The (10-11) surface of MgPo(BO3)2 in R-3 was studied in ML-r²SCAN, where its ionization potential equals 6.34 eV.
The (2 1 1) surface of Lu$_6$TeO$_{12}$ in Pnnm was studied in ML-r²SCAN, where its ionization potential equals 5.51 eV.
Within ML-r2SCAN+rVV10, the (211) surface of InVO4 in Pbcn is found to have an ionization potential of 7.67 eV.
The (11$\bar{2}$0) surface of NaMgZnBeScSe$_5$ in R3m was studied in ML-r²SCAN, where its ionization potential equals 5.44 eV.
The (1 0 0) surface of cesium ruthenium sulfide CsRuS$_2$ in C2/c was studied in ML-r²SCAN, where its ionization potential equals 3.29 eV.
Within ML-r2SCAN+rVV10, the (1 0 0) surface of KNiPS$_4$ in Pnma is found to have an ionization potential of 4.83 eV.
Within ML-r²SCAN, the (1 0 0) surface of zinc silver selenide ZnAg$_2$Se$_2$ in I4$_1$/amd is found to have an ionization potential of 5.57 eV.
The (1 0 1) surface of Y$_4$In$_3$AuSeO$_{10}$ in Imma was studied in ML-r²SCAN, where its ionization potential equals 4.88 eV.
The (1 0 0) surface of sodium sulfide NaS$_2$ in P2$_1$/c was studied in ML-r2SCAN+U+rVV10, where its ionization potential equals 4.69 eV.
Within ML-r2SCAN+D4, the (001) surface of W2TeBr3 in C2/m is found to have an ionization potential of 5.16 eV.
The (1 1 $\bar{1}$) surface of Na$_2$MgSnSi$_4$O$_{12}$ in P2/c was studied in ML-r²SCAN, where its ionization potential equals 6.29 eV.
The (1 0 1) surface of zinc tin selenide Zn$_2$SnSe$_4$ in I$\bar{4}$2m was studied in ML-r²SCAN, where its ionization potential equals 6.08 eV.
Within ML-r²SCAN, the (2 0 $\bar{1}$) surface of indium titanium oxide In$_4$TiO$_8$ in C2/m is found to have an ionization potential of 7.61 eV.
Within ML-r²SCAN, the (0001) surface of Tm2TiSnO7 in R3 (remark: 4f levels left out) is found to have an ionization potential of 6.25 eV.
Within ML-r²SCAN, the (0 1 1) surface of Lu$_2$GeO$_5$ in P2$_1$/c is found to have an ionization potential of 6.67 eV.
The (3 1 0) surface of Te$_2$S$_3$ in C2 was studied in ML-r2SCAN+rVV10, where its ionization potential equals 5.33 eV.
Within ML-r2SCAN+U+rVV10, the (100) surface of In2Mn5O11 in P-1 is found to have an ionization potential of 5.26 eV.
Within ML-r²SCAN, the (1 0 0) surface of Rb$_3$Be$_2$(SbO$_4$)F$_4$ in I$\bar{4}$ is found to have an ionization potential of 5.66 eV.
Within ML-r2SCAN+U+rVV10, the (0 0 1) surface of Rb$_2$TiHF$_7$ in P2$_1$/m is found to have an ionization potential of 8.75 eV.
The (100) surface of Rb2AuSb in Cmcm was studied in ML-r2SCAN+rVV10, where its ionization potential equals 1.69 eV.
The (0 0 1) surface of La$_2$NiGeO$_6$ in P2$_1$/c was studied in ML-r2SCAN+U, where its ionization potential equals 4.98 eV.
Within ML-r²SCAN, the (1 0 0) surface of Li$_2$FeAsO$_6$ in P222$_1$ is found to have an ionization potential of 6.42 eV.
The (1 2 1) surface of barium zinc ruthenium oxide Ba$_2$ZnRuO$_6$ in C222$_1$ was studied in ML-r²SCAN, where its ionization potential equals 4.99 eV.
Within ML-r²SCAN, the (1 0 1) surface of ordered Cd$_{0.5}$Zn$_{0.5}$Sb$_{0.5}$As$_{0.5}$ in P2$_1$2$_1$2$_1$ is found to have an ionization potential of 4.57 eV.